Approximate values from a learned model for materials that may not exist (not calculations).

ML-r2SCAN run on KNdO2 [P21/c] finished: shear modulus = 29.7 GPa